compound, space group, case, method, remark, result
cubic Nb3Sc5Te9Se6, "P-43m, No. 215", -, ML-r2SCAN, -, elastic shear modulus 11.9 GPa
Sb(0001)–ML ZrSe3 interface, -, -, ML-r2SCAN+rVV10 with HSE06 band edges, this method failed a lab check, electron barrier height 0.40 eV
monoclinic ScTi2Sb3W2O16(110) slab, "C2/c, No. 15", from the bulk band edges, ML-r2SCAN, -, ionization potential 7.14 eV
cubic AlPtCoMn(111) slab, "F-43m, No. 216", -, ML-r2SCAN, -, surface energy σ 2.29 J/m^2
MoSeO, P-3m1, F on O's site, "an ML model of the study of a defect (r2SCAN+rVV10, against HSE06's band edges)", further charges may be stable, defect formation enthalpy at mid-gap EF under the growth conditions most favourable to the defect 1.04 eV
monoclinic V3Te4S2Br4Cl2(021) slab, "C2/m, No. 12", -, ML-r2SCAN+D4, -, surface energy σ 0.17 J/m^2
orthorhombic Ta2CaB6(121) slab, "Immm, No. 71", -, ML-r2SCAN, -, E_vac − EF 3.97 eV
NaInSnO4, I41/amd, -, ML-HSE06, -, estimated Eg 3.24 eV
R-3m Sb(0001) on P-421m BaSe3(100), -, -, ML-r2SCAN+rVV10 with HSE06 band edges, this method failed a lab check, electron barrier height 0.41 eV
R-3m Pt3Te4(0001) on F-43m BAs(110), -, -, ML-r2SCAN+rVV10 with HSE06 band edges, this method failed a lab check, electron barrier height 1.29 eV
cubic AuY2Ge, "Fm-3m, No. 225", -, ML-r2SCAN, -, elastic shear modulus 31.0 GPa
Ba2ZnO3(001)/NaF(100) interface, -, -, ML-r2SCAN+rVV10 with HSE06 band edges, -, hole barrier from Ba2ZnO3 into NaF 3.48 eV
triclinic Bi4CaSrSe8(010) slab, "P1, No. 1", from the bulk band edges, ML-HSE06, -, ionization potential 5.49 eV
"crystalline Ni3Ba/a-ZrO2 stack, with 7 interfacial O atoms per nm²", -, -, ML-r2SCAN, a learned potential made the glass; this method failed a lab check, effective work function 3.90 eV
junction between CdSeTe (81.25% Te) and HgMgTe (68.75% Hg) grown on CdTe(001), -, -, ML-HSE06 + SOC, this method failed a lab check, hole barrier from CdSe0.1875Te0.8125 into Hg0.6875Mg0.3125Te -0.20 eV
"SrF2(110)/CuGaSe2(110) interface, lattice match 2", -, -, ML-r2SCAN+rVV10 with HSE06 band edges, -, hole barrier from SrF2 into CuGaSe2 -5.07 eV
a-Ti0.71Te0.19Nb0.1O2.05, -, -, ML-r2SCAN+rVV10, a learned potential made the glass, formation energy -2.83 eV/atom
YInGaNi, P-1, -, ML-r2SCAN, without LO-TO splitting, top zone-centre optical mode 232 cm⁻¹
triclinic Hf8HgCd3Ca4O24(001) slab, "P-1, No. 2", -, ML-r2SCAN, -, adsorption energy of CH3 calculated with the r²SCAN functional 0.94 eV
trigonal Mg2CaP2, "P-3m1, No. 164", -, ML-r2SCAN, without LO-TO splitting, top zone-centre optical mode 331 cm⁻¹
Al4In3RhAu2C12, C2/m, -, ML-r2SCAN, -, elastic shear modulus 64 GPa
P63/mmc Tm(10-10) on Fm-3m BaF2(111), -, -, ML-r2SCAN+rVV10 with HSE06 band edges, this method failed a lab check; 4f levels left out, electron barrier height 1.38 eV
amorphous Te71Ni24Si5 oxynitride with 33% N, -, -, ML-r2SCAN with HSE06's shift, a learned potential made the glass; this method failed a lab check, estimated band gap energy by the Tauc method 2.83 eV
hexagonal MgCuAl2(10-11) slab, "P-6m2, No. 187", -, ML-r2SCAN+rVV10, -, E_vac − EF 4.01 eV